crystal; space group; case; theory; remark; result
InRhRuTa; F-43m; -; ML-DFT-r2SCAN; -; bulk modulus B 224 GPa
Zn2Sr3SiGe3; P6_3/mmc; Si_Ge–Ge_Si double antisite, charge: 0; ML-DFT-r2SCAN; -; E_f (close antisite pair) 0.04 eV
Au3Si2; Cmcm; -; ML-DFT-r2SCAN; -; ħω_p 4.77 eV
ML HfS2 on a Rh(111) electrode; -; -; ML-r2SCAN+rVV10; -; unrelaxed separation energy per unit area 1.64 J/m2
LaAl0.25Y0.75O3/La0.5Bi0.5InO3 on LaIn0.25Y0.75O3(001); -; -; an ML model of a dielectric-dependent hybrid + SOC; this method failed a lab check; barrier height for holes going from LaAl0.25Y0.75O3 to La0.5Bi0.5InO3 -0.59 eV
Ni2AgSi3Sb2As6; I-42m; -; ML-DFT-PBEsol; -; modulus of rigidity 35.3 GPa
AgNiSrSi2; I-4m2; -; ML-DFT-r2SCAN; -; bulk modulus B 88 GPa
glassy Si0.83B0.11Zr0.06O1.37N0.39; -; -; ML-r2SCAN+rVV10; a learned potential made the glass; E-modulus 90 GPa